ML estimates for known or invented materials (not calculations):

| Compound | Symmetry | System | Method | Result |
|---|---|---|---|---|
| ZnGaON | Pmc2_1, No. 26 | (120) surface | ML-RPBE | adsorption energy of atomic nitrogen at the GGA-RPBE level 2.33 eV |
| PdNi3Sn4 | P21/m | (102) surface | ML-r2SCAN | CH3 adsorption energy (r2SCAN) 0.54 eV |
| Na3BrCl2 | P-3m1, No. 164 | (01-12) surface | an ML model of the study of adsorption in HSE06+D4 (starting from r²SCAN+rVV10's structures) | HCOO adsorption energy (HSE06+D4) 0.18 eV |
| NdFeSi2 | Cmcm, No. 63 | (011) surface | ML-r2SCAN | NH3 adsorption energy (r2SCAN) -0.88 eV |
| CuSi2 | Fddd, No. 70 | (111) surface | ML-RPBE | adsorption energy of atomic oxygen at the GGA-RPBE level -0.64 eV |
| HfRh | Cmcm, No. 63 | (010) surface | ML-RPBE | adsorption energy of atomic nitrogen at the GGA-RPBE level -0.79 eV |
| Fe3Co4Ga2 | P-3m1 | (01-13) surface | an ML model of the study of adsorption in HSE06+D4 (starting from r²SCAN's structures) | HSE06-D4 E_ad of H -0.90 eV |
| CaFeOSe | Cmc2_1, No. 36 | (100) surface | ML-r2SCAN | ΔE_F* (r2SCAN) -1.56 eV |
| LaCuGa | P-6m2 | (10-10) surface | ML-RPBE | adsorption energy of atomic carbon at the GGA-RPBE level 2.19 eV |
| YPtGe | I4_1md, No. 109 | (100) surface | an ML model of the study of adsorption in HSE06 (starting from r²SCAN+rVV10's structures) | hydrogen adsorption energy calculated with the HSE06 hybrid functional -0.65 eV |
| Ba2Zn3In4Sn | P-4m2 | (100) surface | ML-RPBE | adsorption energy of atomic nitrogen at the GGA-RPBE level 0.34 eV |
| YCuGe2 | P4/nmm, No. 129 | (112) surface | an ML model of the study of adsorption in HSE06 (starting from r²SCAN's structures) | oxygen adsorption energy calculated with the HSE06 hybrid functional -0.76 eV |
| Sr3FePt2 | Cmcm, No. 63 | (010) surface | ML-BEEF-vdW, on RPBE's structures | BEEF-vdW adsorption energy of CH3 0.53 eV |
| IrPd6Ge | Fm-3m, No. 225 | (110) surface | ML-RPBE | adsorption energy of atomic hydrogen at the GGA-RPBE level -0.47 eV |
| BeSiO3 | Cmme, No. 67 | (010) surface | an ML model of the study of adsorption in HSE06+D4 (starting from r²SCAN's structures) | OH adsorption energy (HSE06+D4) 2.05 eV |
| In4Te10Pt3 | R32, No. 155 | (01-12) surface | ML-r2SCAN | CO adsorption energy (r2SCAN) -0.90 eV |
| C22H27Cl2NPb | Fmm2 | (010) surface | an ML model of the study of adsorption in HSE06 (starting from r²SCAN+rVV10's structures) | adsorption energy E_ads of CO calculated with the HSE06 hybrid functional -0.04 eV |
| AgYMoWO8 | P-1, No. 2 | (01-1) surface | an ML model of the study of adsorption in HSE06 (starting from r²SCAN's structures) | adsorption energy E_ads of OH calculated with the HSE06 hybrid functional 1.72 eV |
| GdAuNi4 | F-43m, No. 216 | (111) surface | ML-RPBE | adsorption energy of atomic oxygen at the GGA-RPBE level -0.79 eV |
| TiNi2Hg3 | Fd-3m, No. 227 | (110) surface | ML-r2SCAN | ΔE_H* (r2SCAN) -0.55 eV |
| Mg3Si2 | P4/mbm | (311) surface | an ML model of the study of adsorption in HSE06 (starting from r²SCAN+rVV10's structures) | adsorption energy E_ads of CO calculated with the HSE06 hybrid functional -0.81 eV |
| Ca3MgO4 | Cmmm, No. 65 | (010) surface | an ML model of the study of adsorption in HSE06 (starting from r²SCAN's structures) | hydrogen adsorption energy calculated with the HSE06 hybrid functional 1.05 eV |
| cobalt hydroxychloride (Co2(OH)3Cl) | C2/m, No. 12 | (111) surface | ML-r2SCAN | ΔE_O* (r2SCAN) 2.10 eV |
| KTiTe2 | C2/c | (001) surface | ML-RPBE | E_ads of CO (RPBE) -0.30 eV |
| Yb2Pd2Si | R-3m, No. 166 | (01-12) surface | an ML model of the study of adsorption in HSE06 (starting from r²SCAN's structures) | hydrogen adsorption energy calculated with the HSE06 hybrid functional -0.65 eV |
| YAlGe | I4/mmm | (103) surface | an ML model of the study of adsorption in HSE06 (starting from r²SCAN's structures) | sulfur adsorption energy calculated with the HSE06 hybrid functional -2.05 eV |
| LaZr2Al | Cmcm, No. 63 | (001) surface | ML-RPBE | E_ads of CO (RPBE) -2.71 eV |
| CaTa2Mo2Si8N16 | Amm2, No. 38 | (131) surface | ML-RPBE | adsorption energy of atomic nitrogen at the GGA-RPBE level 0.16 eV |
| LaGdCoNi | Cm, No. 8 | (100) surface | an ML model of the study of adsorption in HSE06 (starting from r²SCAN+rVV10's structures) | adsorption energy E_ads of CO calculated with the HSE06 hybrid functional -2.07 eV |
| Co7Fe | Fm-3m, No. 225 | (221) surface | ML-RPBE | E_ads of CH3 (RPBE) 0.61 eV |
| Cs2Zn3SnP4 | C222, No. 21 | (100) surface | ML-RPBE | adsorption energy of atomic nitrogen at the GGA-RPBE level 0.84 eV |
| Mn6MoReSi16 | Pmma, No. 51 | (100) surface | an ML model of the study of adsorption in HSE06 (starting from r²SCAN's structures) | chlorine adsorption energy calculated with the HSE06 hybrid functional -1.15 eV |